Machine-learning estimates, not calculations

Within surrogate r2SCAN+rVV10, orthorhombic PtGe(001) grown on Heusler Co₂MnSn(100) is found to have a work of separation of 3.3 J/m².
α-V₃S(101) grown on hexagonal Ta₃AlC₂(0001) was studied in surrogate r2SCAN+rVV10, where its work of separation equals 4.27 J/m².
tetragonal Ta₂Se(001) grown on trigonal CaMg₂Bi₂(0001) was studied in surrogate r2SCAN+rVV10 (remark: this method failed a lab check: work of separation), where its work of separation equals 0.47 J/m².
rhombohedral Bi₂Te₃(0001) grown on orthorhombic Rh₂O₃(100) was studied in surrogate r2SCAN+rVV10, where its work of separation equals 0.97 J/m².
Within surrogate r2SCAN+rVV10, bcc Nb(111) grown on trigonal HfS₂(0001) (remark: this method failed a lab check: work of separation) is found to have a work of separation of 2.04 J/m².
TiO₂(100) (P4₂/mnm) grown on cubic PbSe(100) was studied in surrogate r2SCAN+rVV10, where its work of separation equals 0.3 J/m².
rhombohedral TlErS₂(0001) grown on rhombohedral Ba₂NF(01-12) was studied in surrogate r2SCAN+rVV10, where its work of separation equals 1.08 J/m².
the Cu(111)/SrMoO₄(112) (scheelite structure) interface was studied in surrogate r2SCAN+rVV10 (remark: this method failed a lab check: a work of adhesion's change between two substrates), where its work of separation equals 0.7 J/m².
Within surrogate r2SCAN+rVV10, B20 PdGa(110) grown on fcc Pt(100) is found to have a work of separation of 4.41 J/m².
bcc Ta(110) grown on cubic V₃Sb(111) was studied in surrogate r2SCAN+rVV10, where its work of separation equals 4.24 J/m².
Within surrogate r2SCAN+rVV10, tetragonal TiSb₂(110) grown on cubic CaSe(100) (remark: this method failed a lab check: work of separation) is found to have a work of separation of 0.45 J/m².
PbFCl-type LaSF(101) grown on orthorhombic Sc₂Te₃(001) was studied in surrogate r2SCAN+rVV10, where its work of separation equals 0.67 J/m².
Im-3m Ra(110) on P42/mnm TaO2(110) was studied in surrogate r2SCAN+rVV10, where its work of separation equals 1.3 J/m².
Within surrogate r2SCAN+rVV10, rhombohedral InF₃(10-14) grown on GaSe(0001) (P6₃/mmc) is found to have a work of separation of 0.35 J/m².
Within surrogate r2SCAN+rVV10, fcc Rh(100) grown on hexagonal Na₃Sb(0001) (remark: this method failed a lab check: work of separation) is found to have a work of separation of 1.66 J/m².
hexagonal C(0001) grown on hexagonal Pm(0001) was studied in surrogate r2SCAN+rVV10, where its work of separation equals 0.49 J/m².
Fm-3m Al(100) on R-3 NaBiO3(0001) was studied in surrogate r2SCAN+rVV10 (remark: this method failed a lab check: work of separation), where its work of separation equals 5.99 J/m².
trigonal Nd₂O₂Se(01-11) grown on cubic BaO(100) was studied in surrogate r2SCAN+rVV10, where its work of separation equals 0.77 J/m².
Pm-3m LaSn3(100) on P-6m2 MoP(10-10) was studied in surrogate r2SCAN+rVV10, where its work of separation equals 2.03 J/m².
Within surrogate r2SCAN+rVV10, cubic HfW₂(111) grown on cubic Fe(111) is found to have a work of separation of 4.68 J/m².
orthorhombic PtGe₂(110) grown on rhombohedral RbDyO₂(0001) was studied in surrogate r2SCAN+rVV10 (remark: this method failed a lab check: work of separation), where its work of separation equals 0.41 J/m².
P63/mmc Zr(10-10) on P63mc AlN(0001)B was studied in surrogate r2SCAN+rVV10 (remark: this method failed a lab check: work of separation), where its work of separation equals 3.77 J/m².
Within surrogate r2SCAN+rVV10, trigonal ZrTe₂(0001) grown on monoclinic Pt₆Si₅(001) is found to have a work of separation of 1 J/m².
cubic Co₂MnSi(110) grown on cubic MgPd(111) was studied in surrogate r2SCAN+rVV10, where its work of separation equals 2.96 J/m².
monoclinic TaS₃(10-1) grown on cubic FeCo(110) was studied in surrogate r2SCAN+rVV10, where its work of separation equals 1.7 J/m².
cubic PtSn₂(111) grown on anti-ThCr2Si2-type Gd₂BiO₂(101) was studied in surrogate r2SCAN+rVV10, where its work of separation equals 0.82 J/m².
P6/mmm FeSn(20-21) on P-3m1 Ta2C(10-10) was studied in surrogate r2SCAN+rVV10, where its work of separation equals 3.59 J/m².
Within surrogate r2SCAN+rVV10, orthorhombic Ti₃B₄(001) grown on tetragonal V₅Si₃(101) is found to have a work of separation of 4.3 J/m².
tetragonal TiAl(110) grown on rhombohedral NaTmS₂(10-14) was studied in surrogate r2SCAN+rVV10 (remark: this method failed a lab check: work of separation), where its work of separation equals 1.47 J/m².
α-Ti₃SiC₂(10-12) grown on pyrite-type PdAs₂(100) was studied in surrogate r2SCAN+rVV10, where its work of separation equals 2.09 J/m².
Within surrogate r2SCAN+rVV10, tetragonal FePt(001) grown on Ruddlesden-Popper Ba₂ZrS₄(001) (remark: this method failed a lab check: work of separation) is found to have a work of separation of 1.48 J/m².
Within surrogate r2SCAN+rVV10, monoclinic BiSe₂(100) grown on cubic BeS(110) is found to have a work of separation of 0.43 J/m².